Predictions of a model fitted to DFT for materials that may not exist (not simulated directly).

## In0.1875Ga0.8125As/GaAs0.375Sb0.625 on In0.5Al0.5As(001)
ML-HSE06 + spin-orbit coupling results
remark: this method failed a lab check
VBM of In$_{0.1875}$Ga$_{0.8125}$As relative to GaAs$_{0.375}$Sb$_{0.625}$: -0.4 eV

## Nb$_{3}$GaN$_{4}$(100) slab (Pm$\bar{3}$m)
ML-r²SCAN results
work function φ: 3.5 eV

## IrRu$_{2}$Re (Cmcm)
ML-r²SCAN results
E$_{f}$: -0.2 eV/atom

## Ru$_{2}$InBa$_{3}$O$_{9}$(0001) slab (P$\bar{3}$m1)
ML-r²SCAN results
surface energy per unit area: 1.1 J/m²

## Zn$_{2}$V$_{2}$O$_{7}$(110) [C2/m]/BaCu$_{2}$O$_{2}$(101) [I4$_{1}$/amd] heterojunction
ML-r2SCAN+rVV10 with HSE06 band edges results
VBM of Zn$_{2}$V$_{2}$O$_{7}$ relative to BaCu$_{2}$O$_{2}$: -2.5 eV

## Nb$_{2}$BaK$_{2}$O$_{7}$ (I4/mmm)
ML-r2SCAN and r2SCAN+rVV10 results
static dielectric constant κ: 59

## glassy Si$_{0.57}$P$_{0.24}$Ba$_{0.19}$O$_{1.29}$N$_{0.43}$
ML-r2SCAN with HSE06's shift results
remark: a learned potential made the glass; this method failed a lab check
predicted Tauc gap: 5.5 eV

## amorphous As74Mg26 oxide
ML-r²SCAN results
remark: a learned potential made the glass
formation energy: -2.1 eV/atom

## AuOF (R$\bar{3}$), nitrogen dopant on an oxygen site (NO)
ML-HSE06 results
remark: further charges may be stable
charge-state transition level (0/1−) referenced to the VBM: 2.7 eV

## monolayer MoSSe (S side down) supported on Mg(10$\bar{1}$0)
ML-r2SCAN+rVV10 with HSE06 band edges results
remark: this method failed a lab check
n-SBH: 0.3 eV

## Rh$_{2}$ZrSc (Fm$\bar{3}$m)
ML-r²SCAN results
modulus of elasticity in shear: 32 GPa

## monolayer PdS$_{2}$ supported on Ni(111)
ML-r2SCAN+rVV10 with HSE06 band edges results
remark: this method failed a lab check
n-SBH: 0.8 eV

## monolayer GeS supported on Pt(110)
ML-r2SCAN+rVV10 results
energy per unit area to separate the interface into unrelaxed slabs: 3.7 J/m²

## amorphous B79Al16Zr5 oxynitride with 38% N
ML-r²SCAN results
remark: a learned potential made the glass
static relative permittivity: 5.6

## AlAu on amorphous ZrO2
ML-r²SCAN results
remark: a learned potential made the glass; this method failed a lab check
metal gate effective work function: 3.8 eV

## Mo$_{2}$N/InP(001) stack
ML-r2SCAN with HSE06 band edges results
remark: this method failed a lab check
n-SBH: 0.3 eV